Compound  Theory  Remark  Unrelaxed work of separation [J/m²]
Ni3Sc on amorphous ZrO2 with 4.5 O/nm² between them  ML-r2SCAN meta-GGA  a learned potential made the glass  4.0
Al₂O₃ with an Al₃Cd overlayer, interfacial oxygen 2 nm⁻²  ML-r2SCAN meta-GGA  a learned potential made the glass  2.0
SiO₂ with a largely disordered Cr₃Zr overlayer  ML-r2SCAN meta-GGA  a learned potential made the glass  3.1
HfO₂ with an IrSr overlayer, interfacial oxygen 4.5 nm⁻²  ML-r2SCAN meta-GGA  a learned potential made the glass  2.8
HfO₂ with a SnTa overlayer  ML-r2SCAN meta-GGA  a learned potential made the glass  0.5
HfO₂ with a Hf₃Al overlayer  ML-r2SCAN meta-GGA  a learned potential made the glass  3.5
SiO₂ with an Ir₃Mg overlayer  ML-r2SCAN meta-GGA  a learned potential made the glass  1.3
Cd on amorphous ZrO2  ML-r2SCAN meta-GGA  a learned potential made the glass  0.4
crystalline MoYC2 on amorphous ZrO2  ML-r2SCAN meta-GGA  a learned potential made the glass  3.1
ZrO₂ with a crystalline Ta₃Ru overlayer, interfacial oxygen 7 nm⁻²  ML-r2SCAN meta-GGA  a learned potential made the glass  3.0
Al₂O₃ with a Ca₃Mo overlayer, interfacial oxygen 2 nm⁻²  ML-r2SCAN meta-GGA  a learned potential made the glass  2.8
HfSiO₄ with a crystalline Zr₃BiN₄ overlayer  ML-r2SCAN meta-GGA  a learned potential made the glass  1.1
Al₂O₃ with a crystalline Si₃Zr overlayer, interfacial oxygen 7 nm⁻²  ML-r2SCAN meta-GGA  a learned potential made the glass  2.2
ZrO₂ with an Al₃Mg overlayer  ML-r2SCAN meta-GGA  a learned potential made the glass  2.0
SiO₂ with a Pt₃Mo overlayer  ML-r2SCAN meta-GGA  a learned potential made the glass  0.6
Tl3Cr on amorphous ZrO2  ML-r2SCAN meta-GGA  a learned potential made the glass  0.5
HfO₂ with a largely disordered Sc₃Ni overlayer  ML-r2SCAN meta-GGA  a learned potential made the glass  4.3
HfSiO₄ with an Al₃Lu overlayer  ML-r2SCAN meta-GGA  a learned potential made the glass  1.6
ZrO₂ with a largely disordered Zr₃Pt overlayer, interfacial oxygen 7 nm⁻²  ML-r2SCAN meta-GGA  a learned potential made the glass  3.8
ZrO₂ with a Mo₃Re overlayer, interfacial oxygen 7 nm⁻²  ML-r2SCAN meta-GGA  a learned potential made the glass  2.9
HfO₂ with a W₃Al overlayer  ML-r2SCAN meta-GGA  a learned potential made the glass  2.6
SiO₂ with a Sc₃Mg overlayer  ML-r2SCAN meta-GGA  a learned potential made the glass  3.0
SiO₂ with a crystalline Hf₃TaN₄ overlayer  ML-r2SCAN meta-GGA  a learned potential made the glass  0.5
crystalline ReRu on amorphous HfO2  ML-r2SCAN meta-GGA  a learned potential made the glass  1.9